Cs$_2$CaI$_2$Cl$_2$ (space group I4/mmm, tetragonal) was studied in ML-HSE, where its predicted minimum vertical gap between the valence and conduction bands equals 5.39 eV.
K$_2$LiVTe$_4$ (space group Fddd, orthorhombic) was studied in ML-r²SCAN+rVV10, where its predicted minimum vertical gap between the valence and conduction bands equals 0.81 eV.
C$_6$H$_5$O$_3$AsSn (space group P2$_1$/m, monoclinic) was studied in ML-HSE, where its predicted minimum vertical gap between the valence and conduction bands equals 4.24 eV.
Rb$_2$LaAcTe$_4$ (space group P2/m, monoclinic) was studied in ML-r²SCAN+rVV10, where its predicted minimum vertical gap between the valence and conduction bands equals 2.06 eV.
Within ML-HSE, NaHg$_2$AlSiP$_4$ (space group C2, monoclinic) is found to have a predicted minimum vertical gap between the valence and conduction bands of 1.82 eV.
MnB$_6$O$_{12}$ (space group R$\bar{3}$, rhombohedral) was studied in ML-r²SCAN, where its predicted minimum vertical gap between the valence and conduction bands equals 0.67 eV.
Within ML-HSE, Pb$_2$RuO$_4$ (space group Pbam, orthorhombic) is found to have a predicted minimum vertical gap between the valence and conduction bands of 1.63 eV.
Al2YWO3N3 (space group P21) was studied in ML-r²SCAN, where its predicted minimum vertical gap between the valence and conduction bands equals 2.79 eV.
Mg$_2$SnGeN$_4$ (space group I4/mmm, tetragonal) was studied in ML-HSE, where its predicted minimum vertical gap between the valence and conduction bands equals 2.42 eV.
RbTlFeCrVO5(PO4) (space group C2/m) was studied in ML-r²SCAN, where its predicted minimum vertical gap between the valence and conduction bands equals 1.51 eV.
Sr$_2$BeF$_6$ (space group Immm, orthorhombic) was studied in ML-HSE, where its predicted minimum vertical gap between the valence and conduction bands equals 9.25 eV.
Within ML-HSE, Al2SiO5 (space group I41/amd) is found to have a predicted minimum vertical gap between the valence and conduction bands of 7.04 eV.
Within ML-r²SCAN+rVV10, C11H13ON4Br (space group P1) is found to have a predicted minimum vertical gap between the valence and conduction bands of 3.66 eV.
CrTe2W2O5F20 (space group P-1) was studied in ML-r²SCAN+rVV10, where its predicted minimum vertical gap between the valence and conduction bands equals 2.14 eV.
RbRaYbMoO$_6$ (space group F$\bar{4}$3m, cubic) was studied in ML-r²SCANh, where its predicted minimum vertical gap between the valence and conduction bands equals 2.78 eV.
K$_2$Rb$_6$AuTl$_6$In$_5$ (space group R$\bar{3}$, rhombohedral) was studied in ML-r²SCAN+rVV10, where its predicted minimum vertical gap between the valence and conduction bands equals 0.61 eV.
Within ML-r²SCAN+rVV10, RbHgAuS2 (space group P2/c) is found to have a predicted minimum vertical gap between the valence and conduction bands of 2.15 eV.
ordered Hf$_{0.5}$Ti$_{0.5}$O$_2$ (space group P1, triclinic) was studied in ML-HSE, where its predicted minimum vertical gap between the valence and conduction bands equals 4.72 eV.
Within ML-r²SCAN, Y3UN5 (space group P63mc) is found to have a predicted minimum vertical gap between the valence and conduction bands of 1.38 eV.
CoOF (space group P2$_1$/c, monoclinic) was studied in ML-r²SCAN+U, where its predicted minimum vertical gap between the valence and conduction bands equals 1.57 eV.
Within ML-r²SCAN, HgFe$_2$Se$_4$ (space group I$\bar{4}$, tetragonal) is found to have a predicted minimum vertical gap between the valence and conduction bands of 1.06 eV.
Zn2Mn3O8 (space group Pmn21) was studied in ML-HSE, where its predicted minimum vertical gap between the valence and conduction bands equals 3.16 eV.
Within ML-r²SCAN+rVV10, K$_2$CaP$_2$S$_7$ (space group P$\bar{1}$, triclinic) is found to have a predicted minimum vertical gap between the valence and conduction bands of 2.84 eV.
Tl$_3$YS$_3$ (space group P2$_1$/m, monoclinic) was studied in ML-r²SCAN+rVV10, where its predicted minimum vertical gap between the valence and conduction bands equals 1.80 eV.
La2Zr4O11 (space group P-1) was studied in ML-HSE, where its predicted minimum vertical gap between the valence and conduction bands equals 5.48 eV.
PrTmBe$_3$Se$_3$S$_6$ (space group C2/c, monoclinic) was studied in ML-HSE (remark: 4f levels left out), where its predicted minimum vertical gap between the valence and conduction bands equals 2.40 eV.
AgInSeTe (space group I2$_1$2$_1$2$_1$, orthorhombic) was studied in ML-r²SCAN+rVV10, where its predicted minimum vertical gap between the valence and conduction bands equals 0.44 eV.
Within ML-r²SCAN, K$_2$VPO$_6$ (space group P$\bar{4}$2$_1$m, tetragonal) is found to have a predicted minimum vertical gap between the valence and conduction bands of 3.62 eV.
Within ML-r²SCAN, RbLaHf2S6 (space group C2/m) is found to have a predicted minimum vertical gap between the valence and conduction bands of 2.48 eV.
GeOS (space group C2/m, monoclinic) was studied in ML-r²SCAN+rVV10, where its predicted minimum vertical gap between the valence and conduction bands equals 2.39 eV.
Within ML-r²SCAN+rVV10, PbS$_2$ (space group C2/c, monoclinic) is found to have a predicted minimum vertical gap between the valence and conduction bands of 1.20 eV.
Within ML-HSE, TlMg$_2$VCl$_8$ (space group P$\bar{1}$, triclinic) is found to have a predicted minimum vertical gap between the valence and conduction bands of 2.76 eV.